Machine-learning estimates, not calculations

We ran estimated HSE06 on a complex of substitutional Zn on the Si site and a single C atom replacing Si at nearest-neighbour separation in beta-SiC (remark: shallow levels aren't counted) and found that its CBM-referenced depth of ε(0/-1) is 1.73 eV.
When a complex of substitutional manganese on the gallium sublattice and interstitial sodium in wurtzite GaN is calculated with surrogate HSE06 (remark: shallow levels aren't counted), the distance of the +2/+1 level below the conduction band is 2.77 eV.